Estimates, from a fitted model

For each compound: ML-estimated bulk modulus B [GPa]; ML-estimated melting point [K]; ML-estimated Debye temperature [kelvin]
ZrTaTe | 53 2200 228
La$_{4}$CoO$_{7}$ | 126 2100 374
Fe$_{85}$Sn$_{15}$ | 130 1400 351
copper praseodymium sulfide Cu2PrS4 | 76 1200 295
Cu2Ge | 122 940 317
Sc0.63Zr0.37F3.3 | 66 1500 449
Ba$_{2}$YCu$_{0.75}$Na$_{2.25}$O$_{6.85}$ | 76 1400 364
TaV$_{1.84}$Au$_{0.16}$ | 202 2100 317